Estimates for ideal, clean interfaces

Crystal; Functional; Work of separation [J/m²]
PbClF(001) (P4/nmm) on a ZnGa2O4(100) (Fd-3m) substrate; ML-predicted r2SCAN+rVV10; 1.05